Estimated by a model fitted to DFT

| Crystal | Space group | System | Method | Remark | Result |
|---|---|---|---|---|---|
| Si2N2O | Cmc21 | Mo_Si-Y_Si complex | estimated HSE06 | - | reaction energy gain for Mo_Si(-1) + Y_Si(-1) → Mo_Si–Y_Si(-2) -0.33 eV |
| baddeleyite (ZrO2) | - | Ca on Zr's site next to interstitial Cu | surrogate HSE06 | - | binding energy of the neutral pair 5.79 eV |
| 4H-SiC | - | nitrogen interstitial beside antimony on the carbon site | estimated HSE06 | shallow levels aren't counted | transition level above valence band (+2/+1) 0.82 eV |
| ZrSiO4 | I41/amd | -2 state of the S_O–V_O complex, zircon-type | surrogate HSE06 | - | rate-limiting migration barrier 4.37 eV |